Machine-learning estimates, not calculations

Crystal & Theory & Remark & W_sep [J m-2] \\
\hline
P4/mmm TiAlN₂(001) [rock salt (100)]/I4/mcm Ta₂B(001) & ML-predicted r2SCAN+rVV10 & - & 4.15 \\
Pnma SrCaSi(001)/P4₂/mnm ZnF₂(100) & ML-predicted r2SCAN+rVV10 & - & 1.94 \\
La(001) in contact with YSi(111) (CrB structure) & ML-predicted r2SCAN+rVV10 & this method has passed no lab check, and failed one on pairs that react & 1.75 \\
P63/mmc Na3P(0001) on F-43m GaSb(111)A & ML-predicted r2SCAN+rVV10 & - & 0.79 \\
I4/m Nb4N5(001) on P42/mnm RuO2(110) & ML-predicted r2SCAN+rVV10 & - & 2.72 \\
Pnma NiGe(011) on P6/mmm YCo5(0001) & ML-predicted r2SCAN+rVV10 & - & 3.24 \\
Fm-3m Al(111) on C2/m Ga4GeO8(001) & ML-predicted r2SCAN+rVV10 & this method failed a lab check: work of separation & 1.9 \\
Sc(0001) on SiC(110) (zinc blende structure) & ML-predicted r2SCAN+rVV10 & this method failed its lab check & 4.06 \\
Pm3̄n V₃Ge(100)/Pmmn Ag₃Sn(001) & ML-predicted r2SCAN+rVV10 & - & 2.49 \\
I4/mmm Hf3Te2(001) on Fm-3m Ni(100) & ML-predicted r2SCAN+rVV10 & - & 1.55 \\
Pm3̄m Ni₃Si(110)/P3₂21 SiO₂(011̄1) & ML-predicted r2SCAN+rVV10 & this method failed a lab check: work of separation & 2.19 \\
Cmcm Zr₃AlN(001)/Pm3̄m SrTl(100) & ML-predicted r2SCAN+rVV10 & - & 2.09 \\
Fm-3m AgBr(100) on Fm-3m Rb2Se(111) & ML-predicted r2SCAN+rVV10 & - & 0.46 \\
Pm-3m BaMoO3(100) on Fd-3m C(100) & ML-predicted r2SCAN+rVV10 & this method failed a lab check: work of separation & 3.7 \\
Fd3̄m TiW(100) [bcc (100)]/Cmcm NbB(111) & ML-predicted r2SCAN+rVV10 & - & 4.75 \\
I4/mmm NbGa3(112) on Fm-3m Pt(110) & ML-predicted r2SCAN+rVV10 & - & 4.36 \\
Fm3̄m ScSb(100)/Fm3̄m LiF(100) & ML-predicted r2SCAN+rVV10 & this method failed a lab check: work of separation & 0.35 \\
Pa-3 CuS2(100) on Fm-3m ZrN(100) & ML-predicted r2SCAN+rVV10 & - & 2.08 \\
Fm3̄m ScSe(100)/Pm3̄m RbGeI₃(100) & ML-predicted r2SCAN+rVV10 & this method failed a lab check: work of separation & 0.4 \\
I4₁md NbAs(101)/Cmcm Fe₃Al₂Si₄(001) & ML-predicted r2SCAN+rVV10 & - & 4.26 \\
I4/mmm Pa(110) on P63/mcm Zr5Al3C(10-10) & ML-predicted r2SCAN+rVV10 & - & 3 \\
Pnma Ru₄Si₃(010)/Pmmn Cu₃Al(001) & ML-predicted r2SCAN+rVV10 & - & 3.23 \\
Pm3̄m TiRu(110)/I4̄2d CuAlS₂(110) & ML-predicted r2SCAN+rVV10 & this method failed a lab check: work of separation & 2.28 \\
I4/m Nb₄N₅(100)/R3̄m LiPb(101̄1) & ML-predicted r2SCAN+rVV10 & - & 1.83 \\
Pm-3m TbZn(111) on F-43m CuI(110) & ML-predicted r2SCAN+rVV10 & this method failed a lab check: work of separation & 1.83 \\
P6/mmm AlB₂(101̄2)/Pnma Rb₂ZnCl₄(010) & ML-predicted r2SCAN+rVV10 & this method failed a lab check: work of separation & 0.33 \\
P4₁2₁2 TeO₂(101)/F4̄3m CdTe(100) & ML-predicted r2SCAN+rVV10 & - & 0.38 \\
I4₁/amd BaCu₂O₂(112)/Pnnm InS(010) & ML-predicted r2SCAN+rVV10 & - & 0.98 \\
I4/mcm Hf₂Si(211)/Im3̄m Li(110) & ML-predicted r2SCAN+rVV10 & - & 1.88 \\
R3̄m Bi₄Se₃(0001)/P3̄m1 MgI₂(0001) & ML-predicted r2SCAN+rVV10 & this method failed a lab check: work of separation & 0.25 \\
CuZn(110) on WSi2(110) (molybdenum disilicide structure) & ML-predicted r2SCAN+rVV10 & this method has passed no lab check, and failed one on pairs that react & 2.93 \\
Fm-3m YSe(100) on Cmcm TiSi2(021) & ML-predicted r2SCAN+rVV10 & - & 1.71 \\